Properties predicted by machine learning for real and hypothetical materials (not simulated directly)

Task: estimate the ML-r2SCAN with HSE06 band edges result for NbNi3 in contact with InGaP2(001) (remark: this method failed a lab check).
Answer: Ec − EF at the interface 0.8 eV

Q: What does ML-r2SCAN give for a dilute W solute in Ta in Pm-3n?
A: The ΔH_sol (elemental solute reference) is -0.1 eV.

Q: What does ML-r2SCAN give for a Ba6Sb3P(0 1 1) slab in #14?
A: The surface energy γ is 0.4 J/m².

Task: estimate the ML-r2SCAN result for the (10-11) surface of Pb3La2Se6 in R-3c.
Answer: surface energy γ 0.4 J/m²

Task: estimate the ML-r2SCAN+rVV10 with HSE06 band edges result for an AgLaOS(001) (P4/nmm)/BaSnO3(110) (Pm-3m) stack, lattice match 2.
Answer: ΔEv (AgLaOS relative to BaSnO3) 2.4 eV

Task: estimate the ML-r2SCAN result for non-crystalline silicon lanthanum oxynitride (Si0.86La0.14O1.602N0.218) (remark: a learned potential made the glass).
Answer: energy of formation per atom -2.8 eV per atom

Task: estimate the ML-HSE06 result for a Sr2YSnN3(1 0 0) slab in #62 (from the bulk band edges).
Answer: VBM depth below vacuum 3.4 eV

Q: What does ML-r2SCAN give for a-Co0.51C0.28Y0.21 (remark: a learned potential made the glass; the modulus is about 15% above a fully relaxed glass's)?
A: The Young's modulus E is 117 GPa.

Q: What does ML-r2SCAN give for the a-SiO2/a-HfO2 interface with P–Zr oxide interlayer (cation ratio 50:50) (remark: a learned potential made the glass; this method failed a lab check; the HfO2 is largely crystalline)?
A: The Vth change is -0.29 V.

Q: What does ML-r2SCAN give for the Ge impurity in W at T = 400 K?
A: The Gibbs free energy of grain boundary segregation is -1.5 eV.

Q: What does ML-HSE06+SOC give for the interface of GaSb0.875As0.125 with In0.5Al0.25Ga0.25As, coherently strained to (001)-oriented InP (remark: this method failed a lab check)?
A: The ΔEv (GaAs0.125Sb0.875 relative to In0.5Al0.25Ga0.25As) is 0.9 eV.

Task: estimate the ML-r2SCAN result for H27C26BrN6O6 in #2.
Answer: mh* 13 m_e

Q: What does ML-r2SCAN+rVV10 on a learned potential's paths give for V_O migration in Bi8O9 in #166 (path: the easiest)?
A: The migration energy is 0.9 eV.

Q: What does ML-r2SCAN give for YPtTa in #187?
A: The plasma frequency ωp is 4.1 eV.

Q: What does ML-r2SCAN+rVV10 with HSE06 band edges give for the PrCd(100) (Pm-3m)/AgAlO2(10-10) (P6_3/mmc) interface (remark: this method failed a lab check; 4f levels left out)?
A: The Ec − EF at the interface is 0.6 eV.

Task: estimate the ML-r2SCAN+rVV10 result for monolayer MoSSe (S side down) on Hf(10-10).
Answer: unrelaxed work of adhesion 4.1 J/m²